# Values estimated by a neural network for possibly hypothetical materials

[an ML model of a dielectric-dependent hybrid + spin-orbit coupling] KSbO3/Ba0.5Sr0.5TiO3 heterojunction, coherently strained to (001)-oriented SrHfO3 (remark: this method failed a lab check): band offset VBM(KSbO3) − VBM(Ba0.5Sr0.5TiO3) = -0.45 eV
[ML-DFT-r2SCAN] trigonal HfTiP(11-20) surface in P3m1, No. 156: r²SCAN ΔE_ads(H) = -1.38 eV
[ML-r2SCAN+U] rhombohedral La3MoO6 in R-3, No. 148, neutral point defect V(O), O-rich limit: energy of formation = 6.21 eV
[ML-r2SCAN, quasi-harmonic to first order] BaSrCaZn in P4mm: mean linear thermal expansion coefficient at room temperature from r2SCAN = 19.5 ppm/°C
[ML-r2SCAN+rVV10 with HSE06 band edges] orthorhombic SnSe2 (001) contacted by face-centered cubic Au (100) (remark: this method failed a lab check): Schottky barrier to the conduction band = 0.24 eV
[ML-r2SCAN+U] orthorhombic NiTeO4(112) surface in Cmcm, No. 63: E_vac − E_VBM = 7.50 eV
[ML-DFT-r2SCAN] monoclinic Ti5MoN6 in C2/m, No. 12: shear modulus G = 183 GPa
[ML-r2SCAN+rVV10 with HSE06 band edges] Ru (10-10) contact to Sb2Te3 monolayer (remark: this method failed a lab check): Schottky barrier to the conduction band = -0.13 eV
[ML-r2SCAN+U+rVV10] monoclinic K2Ti4CuC2Cl19 in P21, No. 4: hole effective mass mp* = 22.0 m_e
[ML-DFT-r2SCAN] cubic AcScGeO5 in P23, No. 195: hole effective mass mp* = 4.2 m_e
[ML-r2SCAN+rVV10 with HSE06 band edges] CuZn (110) in contact with Zr-terminated CaZrO3 (010) (orthorhombic perovskite structure): Schottky barrier to the conduction band = 2.27 eV
[ML-r2SCAN+rVV10 with HSE06 band edges] Fm-3m YB12(100) on Pnma SrHfO3(001) (remark: this method failed a lab check): Schottky barrier to the conduction band = 1.71 eV